Pt₅InS (space group P4/mmm) by ML-r2SCAN → plasma frequency 3.4 eV
VFe₂Al₃ (space group C2) by ML-r2SCAN → plasma frequency 1.9 eV
Y₆SbSe₄ (space group Cmcm) by ML-r2SCAN → plasma frequency 2.2 eV
Hf₂Pd₃Pt₃ (space group Pmmm) by ML-r2SCAN → plasma frequency 2.3 eV
Co7Te3S (space group Cm) by ML-r2SCAN → plasma frequency 1.7 eV
RhAg₅ (space group Immm) by ML-r2SCAN → plasma frequency 5.3 eV
Mn₆Cd₁₁Hg₃Ir₃Pd₃ (space group C2/c) by ML-r2SCAN → plasma frequency 3.3 eV
Ca₃FeCo₄Ni₈ (space group P2/m) by ML-r2SCAN → plasma frequency 3.7 eV
Y₂Ti₂Ga₂C (space group I4/mmm) by ML-r2SCAN → plasma frequency 1.5 eV
Ca₅Ag₂In (space group I4/mcm) by ML-r2SCAN, from the Fermi surface → mean plasma frequency 2.6 eV
YAuSnTe3 (space group Cmcm) by ML-r2SCAN+rVV10, from the Fermi surface → mean plasma frequency 0.8 eV
Mo3Rh4 (space group P21/m) by ML-r2SCAN → plasma frequency 4.3 eV
LaAsGeGa (space group Cmcm) by ML-r2SCAN → plasma frequency 4.5 eV
HoMg₆Sc₄Al₃Au (space group P2₁/m) by ML-r2SCAN → plasma frequency 2.5 eV
BaCaCu2Al2 (space group P-3m1) by ML-r2SCAN → plasma frequency 4.4 eV
AlSb (space group Fm-3m) by ML-r2SCAN+rVV10 → plasma frequency 6.0 eV
K2Zn3ScF12 (space group R-3m) by ML-r2SCAN → plasma frequency 0.9 eV
La₇GaMo₂N₂ (space group I4/mmm) by ML-r2SCAN+rVV10 → plasma frequency 2.7 eV
Nd₂Zn₂In₃ (space group Cmcm) by ML-r2SCAN → plasma frequency 2.7 eV
SrPt₂SnSb (space group P4/nmm) by ML-r2SCAN → plasma frequency 4.7 eV
Al₂O (dialuminum monoxide) (space group Pmma) by ML-r2SCAN → plasma energy in r2SCAN 4.3 eV
Sm₅Pt₂Pb (space group P-1) by ML-r2SCAN → plasma frequency 1.8 eV
Ba₄Ir₃Ag (space group Pm) by ML-r2SCAN → plasma frequency 1.6 eV
YSnRh₄Al₂ (space group P4/mmm) by ML-r2SCAN → plasma frequency 3.9 eV